Machine-learning estimates for real and hypothetical materials:

crystal & space group & system & functional & remark & result \\
\hline
MoAg2Se4 bilayer & - & - & ML-r²SCAN+rVV10 & this method failed a lab check & interfacial work of separation 0.290 J m⁻² \\
Rh2SrB2(001) surface & #139 & - & ML-r2SCAN & - & WF 1.91 eV \\
Zn2La6N & #14 & - & ML-r2SCAN & - & ωp 1.55 eV \\
La6MnBiTe9Pd4 & #2 & - & ML-r²SCAN+rVV10 & - & Tr(κL)/3 of the isotopically pure material at 300 K (BTE, r2SCAN functional) 0.70 W m-1 K-1 \\
NbBiO4 & #15 & - & ML-r2SCAN & - & hole mass 1.12 m₀ \\
SnAl4In3Sr3SbN12 & #1 & N-site vacancy (VN) & an ML model of the study of a defect (r²SCAN, against HSE06's band edges) & further charges may be stable & mid-gap defect formation energy in the most favourable chemical-potential limit 1.28 eV \\
BiRu2O5 & P21/m & (30-1) surface & ML-r2SCAN & - & E_surf 0.98 J m⁻² \\
CuFe12Mn3Ta4 & #166 & - & ML-r2SCAN & - & shear elastic modulus 93 GPa \\
PaIrS4 & Cccm & neutral S vacancy, S-rich & ML-r²SCAN+rVV10 & - & defect formation enthalpy ΔHf 2.27 eV \\
P42/mnm ZnF2(100) on Fm-3m KBr(100) & - & - & ML-r²SCAN+rVV10 & this method failed a lab check & separation work 0.36 J m⁻² \\
Cs4K9Na3Se8 & Cmm2 & - & ML-r²SCAN+rVV10 & - & ΔEf -1.29 eV per atom \\
Tm3DyO6 & #146 & O-on-Dy antisite (ODy), in the growth that favours it most & ML-r²SCAN with HSE06 band edges & further charges may be stable & defect formation enthalpy with the Fermi energy at midgap 3.45 eV \\